Calculated results with some random noise added

approximate HSE06 run on cubic diamond (C), As on C's site finished: CBM-referenced depth of ε(+1/0) = 0.65 eV
approximate HSE06 run on wurtzite ZnO in P63mc, F_O substitution next to a vacancy on the zinc site finished: energy of the 0/-1 transition above the valence band top = 0.83 eV
approximate HSE06 run on β-Si3N4, one P atom in place of a host Si atom directly beside Ti occupying one Si site finished: energy released by the reaction P_Si(-1) + Ti_Si(-1) → P_Si–Ti_Si(-2) = 0.14 eV
approximate HSE06 run on 4H-SiC, nearest-neighbour pair of Ti at a site normally held by Si and P on the C sublattice finished: binding energy, neutral complex from neutral partners = 1.66 eV
approximate HSE06 run on α-Al2O3 in R-3c, hafnium at an aluminum site paired with a Si_Al substitution finished: neutral-state association energy = 3.45 eV
approximate HSE06 run on ferroelectric orthorhombic HfO2, Al_Hf-Ti_Hf complex finished: charge-neutral pair binding energy = 0.16 eV
approximate r2SCAN run on garnet Y3Al5O12, mobile interstitial S with charge +2 finished: diffusion barrier (in all three dimensions) = 1.34 eV
approximate HSE06 run on InGaZnO4 in P2/m, W substituting for In next to a Zn vacancy, an ordered alloy (remark: W_In(+3) may not be converged) finished: binding energy of the pair in charge state +1 = 2.67 eV
approximate HSE06 run on c-BN, substitutional carbon on the boron sublattice paired with a hydrogen atom at an interstitial site finished: binding energy for C_B(-1) + H_i(-1) → C_B–H_i(-2) = 1.86 eV
approximate r2SCAN run on Ga2O3 in C2/m, interstitial Na in the +1 charge state, β-phase finished: migration barrier (along [0 1 0]) = 0.44 eV
approximate HSE06 run on hexagonal La2O3, Sr-on-La substitution paired with the O vacancy at nearest-neighbour distance finished: pair binding energy for a Fermi level at the conduction band's bottom = -0.15 eV
approximate r2SCAN run on GaP in F-43m, migration of interstitial Mg, zinc-blende, charge +2 finished: kinetic barrier to long-range diffusion (in all three dimensions) = 0.99 eV
approximate r2SCAN run on WS2, Cl(i) in the -1 charge state, bulk 2H (remark: r2SCAN's barrier changed by -0.32 eV from the smaller supercell to the larger, so it may not be converged in the cell's size) finished: migration enthalpy (within the (0 0 1) plane) = 1.31 eV
approximate HSE06 run on wurtzite GaN, Mg at a site normally held by Ga next to one Li atom in place of a host Ga atom finished: location of ε(-2/-3) above the valence band edge = 1.96 eV
approximate HSE06 run on c-Si, Ge-on-Si substitution next to a single Bi atom replacing Si finished: fixed-charge binding energy (q = +1) = 0.52 eV
approximate HSE06 run on zinc-blende InP, interstitial Cl atoms with charge +1 finished: energy barrier for diffusion (excluding formation) (in all three dimensions) = 1.12 eV
approximate HSE06 run on CaF2 in Fm-3m, nearest-neighbour pair of one Y atom in place of a host Ca atom and substitutional La on the Ca site (remark: the host may rearrange around La_Ca–Y_Ca(0)) finished: +1/0 level below the conduction band minimum = 1.92 eV
approximate HSE06 run on bulk 2H-MoS2, complex of Se on the S site and a vacant Mo site finished: reaction energy gain for Se_S(0) + v_Mo(-1) → Se_S–v_Mo(-1) = -0.34 eV
approximate HSE06 run on HfZrO4 in Pc, Al on Zr's site next to La on Zr's site, an ordered alloy finished: Fermi-level-dependent binding energy at mid-gap = 0.32 eV
approximate HSE06 run on zinc-blende CdTe in F-43m, Cd vacancy beside substitutional Na on the Cd sublattice finished: energy released by the reaction Na_Cd(-1) + v_Cd(0) → Na_Cd–v_Cd(-1) = 0.3 eV
approximate HSE06 run on zinc-blende AlAs, Si atom occupying an Al site next to a missing As atom (remark: Si_Al–v_As can rearrange into a lower defect) finished: thermodynamic +2/0 level above the valence band = 1.3 eV
approximate HSE06 run on litharge-type SnO, F on O's site next to Na on Sn's site finished: binding energy (attraction positive) for F_O(+1) + Na_Sn(-1) → F_O–Na_Sn(0) = 0.55 eV
approximate r2SCAN run on wurtzite BeO, Pt interstitial, q = 0 finished: long-range migration barrier (within the (0 0 1) plane) = 0.84 eV
approximate HSE06 run on alpha-quartz SiO2, F interstitial beside a N_O substitution (remark: N_O–F_i can rearrange into a lower defect; F_i can rearrange into a lower defect) finished: fixed-charge binding energy for N_O(0) + F_i(-1) → N_O–F_i(-1) = -0.17 eV
approximate r2SCAN run on rhombohedral LaAlO3, mobile interstitial Li carrying total charge +1 finished: rate-limiting migration barrier (in all three dimensions) = 0.16 eV
approximate HSE06 run on bixbyite In2O3, missing O atom (remark: at or just beyond a band edge in HSE06) finished: location of ε(+1/0) above the valence band edge = 3.14 eV
approximate HSE06 run on YF3 in Pnma, Fe migration by the interstitial mechanism, orthorhombic, charge 0, unpaired electrons: 2 (remark: The lowest form's or the saddle's largest moves, in the smaller cell and then in HSE06, add up to over 0.8 Å, so HSE06's value is less sure) finished: rate-limiting migration barrier (along [0 1 0]) = 0.39 eV
approximate HSE06 run on anatase TiO2 in I41/amd, N on O's site next to a vacancy of O (remark: N_O–v_O(+7) may not be converged; N_O–v_O(+1) is lower with its parts further apart; a level of N_O–v_O may be missing) finished: E(+7/+1) − E_VBM = 2 eV
approximate HSE06 run on cubic Y2O3, one F atom in place of a host O atom directly beside a vacancy on the Y sublattice (remark: the host may rearrange around F_O–v_Y(+2); the host may rearrange around F_O–v_Y(+1)) finished: position of the +2/+1 level above the VBM = 0.69 eV
approximate r2SCAN run on bixbyite Sc2O3, Ni(i), q = +2, unpaired electrons: 2 finished: long-range migration barrier (in all three dimensions) = 1.97 eV
approximate HSE06 run on sinoite (Si2N2O), P substituting for Si beside B in place of one Si atom finished: binding energy at E_F = mid-gap = 1.45 eV
approximate HSE06 run on cubic BAs in F-43m, nearest-neighbour configuration of the B monovacancy and the C_As substitutional defect finished: -2/-3 thermodynamic level below the CBM = 0.63 eV